Estimated by a model fitted to DFT

## Pu2C3-type yttrium sesquicarbide (100) deposited on chalcopyrite magnesium germanium phosphide (001)
ML-predicted r²SCAN+rVV10 results
remark: this method failed a lab check: work of separation
work of separation: 2.39 J m-2

## orthorhombic aluminum tantalate (001) deposited on monoclinic vanadium tetrasulfide (010)
ML-predicted r²SCAN+rVV10 results
work of separation: 0.32 J m-2

## tetragonal CuAu(001) deposited on cubic gallium antimonide (100)
ML-predicted r²SCAN+rVV10 results
remark: this method failed a lab check: work of separation
work of separation: 2.1 J m-2

## orthorhombic BaPd(010) deposited on orthorhombic V6Si5(110)
ML-predicted r²SCAN+rVV10 results
work of separation: 1.98 J m-2

## I4/mmm Ba4Sb2O(001) on Pnma ScAlO3(100)
ML-predicted r²SCAN+rVV10 results
work of separation: 0.68 J m-2

## orthorhombic Y3Ge5(001) deposited on tetragonal lead titanate (100)
ML-predicted r²SCAN+rVV10 results
remark: this method failed a lab check: work of separation
work of separation: 1.2 J m-2

## Pm-3m LaPb3(100) on P4/mbm Nb3B2(100)
ML-predicted r²SCAN+rVV10 results
work of separation: 2.31 J m-2

## Pnnm CrB4(001) on Pm-3m TbZn(110)
ML-predicted r²SCAN+rVV10 results
work of separation: 3.31 J m-2

## MoSi2-type TaNi2(001) deposited on cubic LaMg2(100)
ML-predicted r²SCAN+rVV10 results
work of separation: 3.29 J m-2

## tetragonal InGaSb2(001) [zincblende (100)] deposited on cubic lithium bromide (100)
ML-predicted r²SCAN+rVV10 results
work of separation: 0.3 J m-2

## α-Th(110) deposited on titanium disilicide (001) [Cmcm]
ML-predicted r²SCAN+rVV10 results
work of separation: 2.71 J m-2

## fcc copper(111) deposited on hexagonal tantalum disilicide (0001)
ML-predicted r²SCAN+rVV10 results
work of separation: 3.54 J m-2

## orthorhombic molybdenum diphosphide (010) deposited on cubic V3Sn(100)
ML-predicted r²SCAN+rVV10 results
work of separation: 3.09 J m-2

## trigonal zirconium disulfide (0001) deposited on hexagonal BaAgSb(0001)
ML-predicted r²SCAN+rVV10 results
work of separation: 0.72 J m-2

## cubic LuMg(110) deposited on tetragonal yttrium tetraboride (001)
ML-predicted r²SCAN+rVV10 results
work of separation: 4.41 J m-2

## bcc chromium(100) deposited on monoclinic HgCdO2(100)
ML-predicted r²SCAN+rVV10 results
remark: this method failed a lab check: work of separation
work of separation: 3.26 J m-2